These calculated values have been blurred a little, so none is exact

Formula & Symmetry & Case & Method & Remark & Result \\
\hline
monoclinic hafnium oxide & P2$_1$/c & $\mathrm{V_{O}}$–$\mathrm{Lu_{Hf}}$ & approximate DFT-HSE06 & at or just beyond a band edge in HSE06 & ε(-2/-3) − E$_v$ 5.96 eV \\
α-alumina & - & $\mathrm{La_{Al}}$–$\mathrm{Ga_{Al}}$ & approximate DFT-HSE06 & - & ε(0/-2) − E$_v$ 7.48 eV \\
wurtzite aluminum nitride & - & $\mathrm{V_{N}}$–$\mathrm{Be_{Al}}$ & approximate DFT-HSE06 & - & ε(0/-1) − E$_v$ 5.22 eV \\
monoclinic ZrO2 & P21/c & C on O's site next to a vacancy of O & approximate DFT-HSE06 & C_O–v_O(+8) is lower with its parts further apart; the host may rearrange around C_O–v_O(+8); C_O–v_O(+8) may not be converged; C_O–v_O(+6) may not be converged & ε(+8/+6) − E$_v$ 1.47 eV \\